amorphous Bi34Zn5Se61 by ML-r²SCAN+rVV10 (remark: a learned potential made the glass) -> formation energy E$_{f}$ -0.3 eV per atom
Nb6RhSb (Pm-3), neutral Rh vacancy, Rh-rich by ML-DFT-r2SCAN -> defect formation energy 4.1 eV
LiGaOTe (P4/nmm, No. 129) by ML-DFT-HSE06 -> predicted band gap 0.5 eV
Al(SeO$_{4}$)F (P$\bar{1}$, No. 2) by ML-r²SCAN+rVV10 -> modulus of rigidity (G) 51 GPa
Ba2CeTh4InN9 (P21/c) by ML-DFT-HSE06 -> predicted band gap 2.2 eV
LuYCo$_{2}$C$_{2}$ (P4$_{2}$/mcm, No. 132), (100) face by ML-DFT-r2SCAN -> WF 3.4 eV
ZrSnTe$_{4}$ (Cmc2$_{1}$, No. 36) by ML-r²SCAN and r²SCAN+rVV10 -> optical dielectric constant 13
Sr2Ir3RhSi4 (Amm2) by ML-DFT-r2SCAN -> predicted band gap 0.0 eV